Crystal & Space group & Case & Theory & Electron work function [eV] \\
\hline
Sc2CrZr3N6 & P2/m & (001) surface & ML-r²SCAN & 2.68 \\